MgIr3 in P63/mmc, (11-20) surface / ML-DFT (r2SCAN) / surface formation energy: 2.03 J/m²
trigonal SbF3 (Swarts reagent) in P-3c1, No. 165, (10-10) surface plane / ML-DFT (r2SCAN) / surface formation energy: 0.14 J/m²
monoclinic PbSrF4 in P21/m, No. 11 / ML-DFT (r2SCAN) / G-modulus: 24.4 GPa
Ca3Si2GeN6 in P21/c / ML-DFT (r2SCAN) / electronic contribution to the dielectric constant from r2SCAN: 4.61
monoclinic V(PO3)(O2) in Cc, No. 9 / ML-DFT (r2SCAN) / bulk modulus B_0: 44.7 GPa
crystalline WAlC2/alumina, with 4.5 O/nm² at the interface / ML-DFT (r2SCAN) (remark: a learned potential made the glass) / work of adhesion W_ad for rigid separation: 2.49 J/m²
orthorhombic Sc3PdGa3 in Cmcm, No. 63, pair of Pd_Ga and Ga_Pd antisite defects, charge: 0 / ML-DFT (r2SCAN) / energy cost of swapping two nearby atoms: 0.49 eV
vanadium nitride/aluminum antimonide (110) Schottky contact / ML-DFT (r2SCAN) / interfacial energy γ: 0.59 J/m²
orthorhombic NaHfIN4 in Fmm2, No. 42, (100) surface plane, from the bulk band edges / ML-hybrid DFT (HSE06) / ionization potential: 5.70 eV
hexagonal Mg3IrPt2In3 in P-62m, No. 189 / ML-DFT (r2SCAN) / heat of formation: -0.54 eV atom⁻¹
NaErS2 (10-14) [R-3m]/hafnium oxide (100) [P42/nmc] / ML-r2SCAN+rVV10 (remark: this method failed a lab check) / interfacial work of separation: 1.29 J/m²
P63/mmc Ru(0001) on Fm-3m CaS(100) / ML-r2SCAN+rVV10 (remark: this method failed a lab check) / interfacial work of separation: 1.28 J/m²